C20H15BrN2O (space group P-1) by ML-r2SCAN+rVV10 => mean electron mass 6.6 m_e
Ba2PdPuO6 (space group R-3) by ML-r2SCAN+U => mean electron mass 1.28 m_e
C20H28CuNa2O26 (space group C2/m) by ML-r2SCAN+rVV10 => mean electron mass 15.7 m_e
PbBi6S10 (space group R-3m) by ML-r2SCAN+rVV10 => mean electron mass 0.271 m_e
Zr3CO4 (space group Cmcm) by ML-r2SCAN+rVV10 => mean electron mass 0.95 m_e
Ge20H12N2O8 (space group P-1) by ML-r2SCAN+rVV10 => mean electron mass 1.00 m_e
FeSc2Ga2O6N (space group P63mc) by ML-r2SCAN+U => mean electron mass 7.3 m_e
Li2BeS2 (space group P3m1) by ML-r2SCAN => mean electron mass 0.52 m_e
Sr2MgZrSe5 (space group P4bm) by ML-r2SCAN => mean electron mass 0.46 m_e
Rb2Mn3O4 (space group Ibam) by ML-r2SCAN => mean electron mass 0.44 m_e
CsK2Ag3P2 (space group R-3m) by ML-r2SCAN+rVV10 => mean electron mass 0.31 m_e
Ca10Gd4Si3O22 (space group P21/m) by ML-r2SCAN => mean electron mass 1.68 m_e